Machine-learning estimates for materials that may not exist (not calculations):

Zr (space group P6/mmm), dilute Ga solute by ML-r2SCAN -> heat of solution with respect to the pure elemental solute -0.8 eV
Fe (space group P6₃/mmc, no. 194), dilute Si solute by ML-r2SCAN -> heat of solution with respect to the pure elemental solute -1.0 eV
V (space group P63/mmc), dilute Ba solute by ML-r2SCAN -> heat of solution with respect to the pure elemental solute 5.5 eV
Sn (space group Fd-3m), dilute Pt solute by ML-r2SCAN -> heat of solution with respect to the pure elemental solute 0.1 eV
Ti (space group P6₃/mmc, no. 194), dilute Nb solute by ML-r2SCAN -> heat of solution with respect to the pure elemental solute 0.4 eV
omega-Hf, dilute Co solute by ML-r2SCAN -> heat of solution with respect to the pure elemental solute 1.0 eV
Ir (space group Fm-3m, no. 225), dilute Ag solute by ML-r2SCAN -> heat of solution with respect to the pure elemental solute 1.6 eV
Au (space group Fm-3m), dilute Mn solute by ML-r2SCAN -> heat of solution with respect to the pure elemental solute -0.9 eV
Nb (space group Im-3m, no. 229), dilute Rh solute by ML-r2SCAN -> heat of solution with respect to the pure elemental solute -1.4 eV
fcc Al, dilute Ga solute by ML-r2SCAN -> heat of solution with respect to the pure elemental solute 0.3 eV
Zn (space group Fm-3m), dilute Ru solute by ML-r2SCAN -> heat of solution with respect to the pure elemental solute -0.1 eV
Mn (space group I-43m, no. 217), dilute Zr solute by ML-r2SCAN -> heat of solution with respect to the pure elemental solute -0.2 eV
Mo (space group Im-3m), dilute Sn solute by ML-r2SCAN -> heat of solution with respect to the pure elemental solute 0.6 eV
Pd (space group Fm-3m), dilute Mg solute by ML-r2SCAN -> heat of solution with respect to the pure elemental solute -2.2 eV
Y (space group Fm-3m, no. 225), dilute S solute by ML-r2SCAN -> heat of solution with respect to the pure elemental solute -2.6 eV